According to ML-DFT-r2SCAN, Si23Sn [R3m] (remark: without LO-TO splitting) has a highest Γ-point phonon frequency of 516 cm⁻¹.